Estimates, from a fitted model

For each compound: ML-estimated heat of formation [eV per atom]; ML-estimated volume per atom [Å^3]; ML-estimated thermal conductivity [W/(m K)]
CdFe6SO13, -1.66 11.67 3.76
TeCl2, -0.51 29.7 1.22
InSeBr, -0.82 30.2 1.58
Tb2CdS4, -1.89 25.1 2.62
I2O7, -0.14 14.39 5.6
Rb₂H₂SeO₅ (space group P2₁, #4), -1.41 16.19 0.91
Tl₃VNiSe₅, -0.47 25.9 0.373
Rb₂FeSnSe₄, -0.88 31.7 0.96